{"compound": "orthorhombic Ac3Cu4As4", "space_group": "Immm, #71", "system": "(101) facet", "method": "ML-DFT-r2SCAN", "work function Φ [eV]": 3.08}
{"compound": "β-Co", "system": "dilute Mg solute", "method": "ML-DFT-r2SCAN", "enthalpy of dissolution of the solute from its elemental form [eV]": 0.68}
{"compound": "monoclinic Y2Ge3N4", "space_group": "P21, #4", "system": "(101) facet, from the bulk band edges", "method": "ML-DFT-r2SCAN", "ionization energy [eV]": 4.02}
{"compound": "amorphous tungsten-germanium-tellurium (10 at.% W, 27 at.% Ge and 63 at.% Te)", "method": "ML-r2SCAN+rVV10", "remark": "a learned potential made the glass", "gravimetric density [g cm⁻³]": 5.72}
{"compound": "Y0.7Sc0.3O1.5/monolayer MoTe2 insulator-semiconductor interface", "method": "ML-r2SCAN with hybrid band edges", "remark": "a learned potential made the glass; this method failed a lab check", "CBM of Y0.7Sc0.3O1.5 relative to MoTe2 [eV]": 2.84}
{"compound": "tetragonal BaPbBr2F2", "space_group": "P4mm, #99", "method": "ML-DFT-HSE06", "predicted E_gap [eV]": 4.43}
{"compound": "triclinic BiCuW2O8", "space_group": "P-1, #2", "system": "point defect V_{O}", "method": "ML-r2SCAN with HSE06 band edges", "remark": "further charges may be stable", "(0/-) level relative to the valence band maximum [eV]": 1.31}
{"compound": "tetragonal La3Zn5Cu10Ag2", "space_group": "P42/mmc, #131", "system": "(201) facet", "method": "ML-DFT-r2SCAN", "work function Φ [eV]": 3.60}
{"compound": "cubic HfMoO5", "space_group": "Pm-3, #200", "method": "ML-DFT-HSE06", "ΔEf [eV atom⁻¹]": -2.60}
{"compound": "film of rhombohedral Cr2O3(0001) on cubic Na2Se(111)", "method": "ML-r2SCAN+rVV10 with HSE06 band edges", "VBM of Cr2O3 relative to Na2Se [eV]": -0.53}
{"compound": "hexagonal Rb2KPt9Au6", "space_group": "P6/mmm, #191", "method": "ML-DFT-r2SCAN", "resistivity ρ at 300 K [micro-ohm cm]": 18.4}
{"compound": "tetragonal ordered In0.5Ga0.5As", "space_group": "I-42d, #122", "system": "(001) facet, from the bulk band edges", "method": "ML-r2SCAN+rVV10", "ionization energy [eV]": 4.90}